glassy Ta₀.₆₈Al₀.₂₆Zr₀.₀₆O₂.₂₁ by ML-r2SCAN with HSE06's shift (remark: a learned potential made the glass; this method failed a lab check) -> estimated Tauc band gap 4.79 eV
glassy In₂₃Si₂₈Te₄₉ by ML-r2SCAN with HSE06's shift (remark: a learned potential made the glass; this method failed a lab check) -> estimated Tauc band gap 0.78 eV
glassy Sn₀.₆₃Ta₀.₃₇O₂.₁₈₅ by ML-r2SCAN with HSE06's shift (remark: a learned potential made the glass; this method failed a lab check) -> estimated Tauc band gap 3.63 eV
glassy S₇₀Si₂₆Te₄ by ML-r2SCAN with HSE06's shift (remark: a learned potential made the glass; this method failed a lab check) -> estimated Tauc band gap 2.44 eV
amorphous Cu55Ir45 oxide by ML-r2SCAN with HSE06's shift (remark: a learned potential made the glass; this method failed a lab check) -> estimated Tauc band gap 3.41 eV
amorphous Sb56Se17Te27 by ML-r2SCAN with HSE06's shift (remark: a learned potential made the glass; this method failed a lab check) -> estimated Tauc band gap 0.47 eV
glassy Ge₁₀Se₁₈Te₇₂ by ML-r2SCAN with HSE06's shift (remark: a learned potential made the glass; this method failed a lab check) -> estimated Tauc band gap 0.66 eV
amorphous Al67La33 oxynitride with 71% N by ML-r2SCAN with HSE06's shift (remark: a learned potential made the glass; this method failed a lab check) -> estimated Tauc band gap 3.48 eV
glassy La₀.₇₄Nb₀.₂₆O₁.₇₆ by ML-r2SCAN with HSE06's shift (remark: a learned potential made the glass; this method failed a lab check) -> estimated Tauc band gap 4.67 eV
glassy Zr₀.₅₂Ta₀.₃₆Lu₀.₁₂O₂.₁₂ by ML-r2SCAN with HSE06's shift (remark: a learned potential made the glass; this method failed a lab check) -> estimated Tauc band gap 4.87 eV
glassy Ba₀.₆₆La₀.₂₉Al₀.₀₅O₁.₁₇ by ML-r2SCAN with HSE06's shift (remark: a learned potential made the glass; this method failed a lab check) -> estimated Tauc band gap 3.95 eV
amorphous Sn54Zn29Al17 oxide by ML-r2SCAN with HSE06's shift (remark: a learned potential made the glass; this method failed a lab check) -> estimated Tauc band gap 2.49 eV
amorphous Si93Y7 oxynitride with 75% N by ML-r2SCAN with HSE06's shift (remark: a learned potential made the glass; this method failed a lab check) -> estimated Tauc band gap 4.58 eV
glassy Zr₀.₆Zn₀.₄O₁.₆ by ML-r2SCAN with HSE06's shift (remark: a learned potential made the glass; this method failed a lab check) -> estimated Tauc band gap 4.85 eV
amorphous Sb9Ge9Se78S4 by ML-r2SCAN with HSE06's shift (remark: a learned potential made the glass; this method failed a lab check) -> estimated Tauc band gap 1.48 eV
glassy P₀.₇₉Ta₀.₀₈Al₀.₀₇Bi₀.₀₆O₂.₃₇ by ML-r2SCAN with HSE06's shift (remark: a learned potential made the glass; this method failed a lab check) -> estimated Tauc band gap 5.55 eV
glassy Al₂₇Sn₅Te₆₈ by ML-r2SCAN with HSE06's shift (remark: a learned potential made the glass; this method failed a lab check) -> estimated Tauc band gap 0.88 eV
glassy Nb₀.₆B₀.₄O₂.₁ by ML-r2SCAN with HSE06's shift (remark: a learned potential made the glass; this method failed a lab check) -> estimated Tauc band gap 4.30 eV
glassy In₉S₉₁ by ML-r2SCAN with HSE06's shift (remark: a learned potential made the glass; this method failed a lab check) -> estimated Tauc band gap 2.13 eV
glassy Al₀.₈₂Hf₀.₁₁K₀.₀₇O₁.₄₈₅ by ML-r2SCAN with HSE06's shift (remark: a learned potential made the glass; this method failed a lab check) -> estimated Tauc band gap 5.82 eV
amorphous Ta56Ir44 oxide by ML-r2SCAN with HSE06's shift (remark: a learned potential made the glass; this method failed a lab check) -> estimated Tauc band gap 4.01 eV
glassy Ti₀.₄₄Hf₀.₄₃Lu₀.₁₃O₁.₉₃₅ by ML-r2SCAN with HSE06's shift (remark: a learned potential made the glass; this method failed a lab check) -> estimated Tauc band gap 4.26 eV
glassy As₂₄Ge₂₁In₁₄Se₄₁ by ML-r2SCAN with HSE06's shift (remark: a learned potential made the glass; this method failed a lab check) -> estimated Tauc band gap 0.92 eV
glassy Si₀.₇₅Zr₀.₁₇Ti₀.₀₅Hf₀.₀₃O₂ by ML-r2SCAN with HSE06's shift (remark: a learned potential made the glass; this method failed a lab check) -> estimated Tauc band gap 5.28 eV